Predictions of a model fitted to DFT for real and hypothetical materials.

When the CdS₁₋ₓSeₓ (x = 0.4375)/Zn₀.₁₈₇₅Cd₀.₈₁₂₅Se₀.₃₇₅Te₀.₆₂₅ heterojunction (substrate: InP(001)) is calculated with ML-HSE06 + spin-orbit coupling (remark: this method failed a lab check), the band offset VBM(first layer) − VBM(second layer) is -1.08 eV.

When Ca₄Al₇InSn₄N₁₆ (P2₁, monoclinic) is calculated with ML-DFT-r2SCAN, the clamped-ion permittivity ε_∞ computed with the r2SCAN functional is 5.09.